Estimates for ideal, clean interfaces

{"compound": "TlBr(110) [Pm-3m] covered by La2Pd2O5(100) [P42/m]", "method": "surrogate r2SCAN+rVV10", "work of separation [J/m²]": 0.8}
{"compound": "SiO2(100) [P41212] covered by V3Ge(110) [Pm-3n]", "method": "surrogate r2SCAN+rVV10", "remark": "this method failed a lab check: work of separation", "work of separation [J/m²]": 3.27}
{"compound": "P-3m1 ZrS2(0001) on Fm-3m PbSe(111)", "method": "surrogate r2SCAN+rVV10", "work of separation [J/m²]": 0.28}
{"compound": "Hf2S(10-12) [P63/mmc] covered by ZrNi3(10-10) [P63/mmc]", "method": "surrogate r2SCAN+rVV10", "work of separation [J/m²]": 4.23}
{"compound": "Ba3SiO5(001) [I4/mcm] covered by Li(100) [Im-3m]", "method": "surrogate r2SCAN+rVV10", "remark": "this method failed a lab check: work of separation", "work of separation [J/m²]": 0.87}
{"compound": "TaSi2(0001) (C40 structure) covered by Ba(110)", "method": "surrogate r2SCAN+rVV10", "remark": "this method has passed no lab check, and failed one on pairs that react", "work of separation [J/m²]": 1.99}
{"compound": "CuGaS2(110) [I-42d] covered by Cu2HgGeS4(110) [I-42m]", "method": "surrogate r2SCAN+rVV10", "work of separation [J/m²]": 0.98}
{"compound": "P-62m TaN(10-10) on R-3m TlErS2(0001)", "method": "surrogate r2SCAN+rVV10", "remark": "this method failed a lab check: work of separation", "work of separation [J/m²]": 1.02}
{"compound": "CoAl(110) [Pm-3m] covered by MoO2(100) [P21/c]", "method": "surrogate r2SCAN+rVV10", "work of separation [J/m²]": 2.17}
{"compound": "Pm-3n Nb3Sn(111) on I4/mmm TiGa3(001)", "method": "surrogate r2SCAN+rVV10", "work of separation [J/m²]": 3.29}
{"compound": "Fm-3m Ca(100) on Pm-3m TiRu(110)", "method": "surrogate r2SCAN+rVV10", "work of separation [J/m²]": 2.16}
{"compound": "Gd2BiO2(001) [I4/mmm] covered by YSi2(101) [I41/amd]", "method": "surrogate r2SCAN+rVV10", "work of separation [J/m²]": 1.95}
{"compound": "Zr2InN(0001) [P63/mmc] covered by YGe(111) [Cmcm]", "method": "surrogate r2SCAN+rVV10", "work of separation [J/m²]": 2.94}
{"compound": "KCl(100) [Fm-3m] covered by Y4C5(010) [Pbam]", "method": "surrogate r2SCAN+rVV10", "remark": "this method failed a lab check: work of separation", "work of separation [J/m²]": 0.53}
{"compound": "LaOF(100) [P4/nmm] covered by AgInS2(110) [I-42d]", "method": "surrogate r2SCAN+rVV10", "work of separation [J/m²]": 1.15}
{"compound": "MgCu2(100) [Fd-3m] covered by TbHg(100) [Pm-3m]", "method": "surrogate r2SCAN+rVV10", "work of separation [J/m²]": 2.6}
{"compound": "Ni2In3(10-10) [P-3m1] covered by IrO2(101) [P42/mnm]", "method": "surrogate r2SCAN+rVV10", "work of separation [J/m²]": 2.45}
{"compound": "RuGa2(010) [Fddd] covered by GaPO4(0001) [P3121]", "method": "surrogate r2SCAN+rVV10", "work of separation [J/m²]": 2.29}
{"compound": "Fd-3m MgCu2(110) on Pm-3n Mo3Ga(110)", "method": "surrogate r2SCAN+rVV10", "work of separation [J/m²]": 4.77}
{"compound": "PdCu3(111) [Pm-3m] covered by CoGa3(111) [P42/mnm]", "method": "surrogate r2SCAN+rVV10", "work of separation [J/m²]": 2.7}
{"compound": "LiZnN(110) [F-43m] covered by AlN(11-20) [P63mc]", "method": "surrogate r2SCAN+rVV10", "work of separation [J/m²]": 1.42}
{"compound": "P63mc PbI2(0001) [4H polytype] on Cmcm TlI(010)", "method": "surrogate r2SCAN+rVV10", "work of separation [J/m²]": 0.2}
{"compound": "RbErO2(0001) [R-3m] covered by SrS2(112) [I4/mcm]", "method": "surrogate r2SCAN+rVV10", "work of separation [J/m²]": 0.36}
{"compound": "I4/mmm Sr4As2O(001) on P213 RuSi(100)", "method": "surrogate r2SCAN+rVV10", "work of separation [J/m²]": 2.05}